Estimates, from a fitted model

Columns: ML-estimated Debye temperature Θ_D [K]; ML-estimated enthalpy of formation [eV atom⁻¹]; ML-estimated room-temperature thermal conductivity [W/m·K]; ML-estimated highest phonon frequency [cm⁻¹]
FePrSi₃: 447, -0.58, 15, 430
Cr₀.₂₅Fe₁.₇₅As: 337, -0.19, 2.3, 330
CeGe3Ag: 254, -0.48, 12, 240
LaSr₀.₄Ba₀.₆CoO₄: 386, -2.7, 2.4, 680
tetragonal ordered Mg₀.₅Hg₀.₅SnAs₂ [I4̄]: 223, -0.20, 2.4, 300
Hf₄Mo₂O: 248, -0.9, 4.3, 470
Sr₀.₉₇Ca₀.₀₃In₂As₂: 239, -0.70, 3.2, 210
Tm₃Ru₇Ge₄: 343, -0.62, 14, 280
SrMg5P2As2: 398, -1.0, 3.8, 320
NiCo₀.₉Ir₀.₁P: 432, -0.55, 5.4, 440
orthorhombic Ba₃Ge₂Ag₂ [Immm]: 182, -0.52, 0.77, 180
PW6Ge4 [R-3m]: 361, -0.06, 9, 410
Ti2.73Ni2Sn0.27: 395, -0.41, 4.9, 330
MgBi: 159, -0.27, 16, 190
CrCl6: 166, -0.71, 1.3, 510
YbNiBN: 394, -1.0, 16, 990
Gd(PdAl₂)₄: 394, -0.74, 23, 380
CuAgAsO₄: 295, -1.0, 1.7, 880
CoGa4: 352, -0.23, 17, 310
In₂MnS₂Te₂: 183, -0.62, 1.5, 310
Ba₀.₉₆Sr₀.₀₄PdF₄: 226, -2.9, 1.7, 510
Mn₂.₀₄Ge₁.₉₆: 412, -0.16, 6.8, 280
BaRe₂SiGe: 258, -0.33, 3.0, 420
Li2SeIr: 274, -0.80, 16, 380